Estimates for ideal, clean interfaces

ML-r²SCAN+rVV10 predicts that indium phosphide (110) (F-43m) covered by neodymium aluminate (10-14) (R-3c) has a work of separation (WoS) of 0.82 J m-2.
ML-r²SCAN+rVV10 gives Nb(110) on C(111) (diamond structure) (remark: this method failed its lab check) an interfacial cleavage energy of 2.98 J m-2.
ML-r²SCAN+rVV10 gives Pt3Sn(111) on BN(0001) (layered boron nitride structure) (remark: this method failed its lab check) an interfacial cleavage energy of 0.44 J m-2.
ML-r²SCAN+rVV10 predicts that tantalum nitride (10-10) (P-6m2) covered by chromium aluminum carbide (10-10) (P63/mmc) has a work of separation (WoS) of 1.72 J m-2.
ML-r²SCAN+rVV10 gives magnesium oxide (100) (Fm-3m) covered by TaNi3(001) (Pmmn) (remark: this method failed a lab check: work of separation) a work of separation (WoS) of 1.08 J m-2.
ML-r²SCAN+rVV10 gives Mo3Te4(10-11) (R-3) covered by indium(101) (I4/mmm) a work of separation (WoS) of 0.89 J m-2.
ML-r²SCAN+rVV10 gives MgPd(100) (Pm-3m) covered by LuMg(110) (Pm-3m) a work of separation (WoS) of 3.97 J m-2.
ML-r²SCAN+rVV10 gives Cu2SnTe3(101) (Imm2) covered by iridium(111) (Fm-3m) a work of separation (WoS) of 2.52 J m-2.
ML-r²SCAN+rVV10 gives silicon(111) (Fd-3m) covered by bismuth phosphate (0001) (P3121) a work of separation (WoS) of 1.89 J m-2.
ML-r²SCAN+rVV10 predicts that lithium hydroxide (001) (P4/nmm) covered by ruthenium(0001) (P63/mmc) (remark: this method failed a lab check: work of separation) has a work of separation (WoS) of 0.47 J m-2.
ML-r²SCAN+rVV10 gives osmium dioxide (110) with a gallium(010) overlayer (remark: this method has passed no lab check, and failed one on pairs that react) an interfacial cleavage energy of 2.39 J m-2.
ML-r²SCAN+rVV10 predicts that Pm-3m Ti3AlC(111) on Fm-3m CoSi2(111) has a work of separation (WoS) of 3.94 J m-2.
ML-r²SCAN+rVV10 predicts that trivanadium silicide (100) (Pm-3n) covered by tungsten monoboride (001) (I41/amd) has a work of separation (WoS) of 4.37 J m-2.
ML-r²SCAN+rVV10 predicts that gallium nitride (10−10) with a rhodium(111) overlayer (remark: this method failed its lab check) has an interfacial cleavage energy of 2.52 J m-2.
ML-r²SCAN+rVV10 predicts that P63mc ZnS(0001)B on R-3m Sb2Te3(0001) has a work of separation (WoS) of 0.26 J m-2.
ML-r²SCAN+rVV10 gives PtIn2(111) (Fm-3m) covered by TaIr3(100) (Pm-3m) a work of separation (WoS) of 3.14 J m-2.
ML-r²SCAN+rVV10 predicts that Pnma PtSi(100) on I4/mmm Pr2O2Te(101) (remark: this method failed a lab check: work of separation) has a work of separation (WoS) of 1.39 J m-2.
ML-r²SCAN+rVV10 predicts that Ti6O(0001) (P-31c) covered by ruthenium(10-11) (P63/mmc) has a work of separation (WoS) of 6.35 J m-2.
ML-r²SCAN+rVV10 gives magnesium tantalate (100) (P42/mnm) covered by niobium nitride (100) (Fm-3m) (remark: this method failed a lab check: work of separation) a work of separation (WoS) of 1.54 J m-2.
ML-r²SCAN+rVV10 predicts that Pnma SnSe(100) on Fm-3m Mg2Ge(110) has a work of separation (WoS) of 0.87 J m-2.
ML-r²SCAN+rVV10 gives yttrium monosilicide (001) (Cmcm) covered by scandium digermanide (010) (Cmcm) a work of separation (WoS) of 2.11 J m-2.
ML-r²SCAN+rVV10 predicts that HoTl(110) (Pm-3m) covered by zirconium diboride (11-20) (P6/mmm) has a work of separation (WoS) of 2.88 J m-2.
ML-r²SCAN+rVV10 gives Fd-3m LiGa(111) on Cmcm Pd3Te2(021) a work of separation (WoS) of 1.83 J m-2.
ML-r²SCAN+rVV10 gives zinc telluride (110) (F-43m) covered by gallium nitride (100) (F-43m) a work of separation (WoS) of 1.8 J m-2.